Predictions of a model fitted to DFT for real and hypothetical materials (not first-principles results)

With ML-r2SCAN+rVV10 with HSE06 band edges, we obtain for the SiO₂(110) [I4̄2d]/Ag₂BaGeS₄(110) [I4̄2m] heterojunction, fit 2 a ΔE_v (SiO₂ relative to Ag₂BaGeS₄) of -4.33 eV. Calculations on the GaN(110) [F4̄3m]/CdS(112̄0) [P6₃mc] heterojunction with ML-r2SCAN+rVV10 with HSE06 band edges yield a ΔE_v (GaN relative to CdS) of -0.18 eV. With ML-r2SCAN+rVV10 with HSE06 band edges, we obtain for the LaScO₃(111) [Pnma]/RbSmSe₂(112̄0) [R3̄m] heterojunction (remark: 4f levels left out) a ΔE_v (LaScO₃ relative to RbSmSe₂) of -1.86 eV. With ML-r2SCAN+rVV10 with HSE06 band edges, we obtain for the Ba₂ZrO₄(001) [I4/mmm]/ZnS(100) [F4̄3m] heterojunction, fit 2 a ΔE_v (Ba₂ZrO₄ relative to ZnS) of -0.91 eV. Calculations on the Li₂ZrF₆(101̄0) [P3̄1m]/SrMoO₄(001) [I4₁/a] heterojunction with ML-r2SCAN+rVV10 with HSE06 band edges yield a ΔE_v (Li₂ZrF₆ relative to SrMoO₄) of -2.50 eV. Calculations on the CdF₂(111) [Fm3̄m]/SnSb₂Te₄(0001) [R3̄m] heterojunction with ML-r2SCAN+rVV10 with HSE06 band edges yield a ΔE_v (CdF₂ relative to SnSb₂Te₄) of -4.48 eV. Calculations on the Sc₄C₃(110) [I4̄3d]/BeTe(110) [F4̄3m] heterojunction with ML-r2SCAN+rVV10 with HSE06 band edges yield a ΔE_v (Sc₄C₃ relative to BeTe) of 1.29 eV. Calculations on the LaOF(100) [P4/nmm]/CuInS₂(110) [I4̄2d] heterojunction, fit 2 with ML-r2SCAN+rVV10 with HSE06 band edges yield a ΔE_v (LaOF relative to CuInS₂) of -2.53 eV. Calculations on the Bi₂Te₃(0001) [R3̄m]/Bi₄Ge₃O₁₂(100) [I4̄3d] heterojunction with ML-r2SCAN+rVV10 with HSE06 band edges yield a ΔE_v (Bi₂Te₃ relative to Bi₄Ge₃O₁₂) of 2.31 eV. Calculations on the Hg₃S₂Cl₂(100) [I2₁3]/Si₃N₄(101̄0) [P31c] heterojunction with ML-r2SCAN+rVV10 with HSE06 band edges yield a ΔE_v (Hg₃S₂Cl₂ relative to Si₃N₄) of -0.42 eV. With ML-r2SCAN+rVV10 with HSE06 band edges, we obtain for R-3c Al2O3(01-12) on P-1 HfZrO4(001) [baddeleyite (001)] a ΔE_v (Al₂O₃ relative to HfZrO₄) of -0.40 eV. Calculations on the AlAs(110) [F4̄3m]/SiGe(110) [F4̄3m] heterojunction with ML-r2SCAN+rVV10 with HSE06 band edges yield a ΔE_v (AlAs relative to SiGe) of -1.07 eV.